Surrogate-model predictions for real and hypothetical materials (not simulated directly).

ML-HSEsol run on Sc3Ge9B36C [R3m] finished: mean atomic volume = 10.09 Å³/atom
ML-DFT-PBEsol run on Ti3C2Ga [P63/mmc] finished: mean atomic volume = 12.3 Å³/atom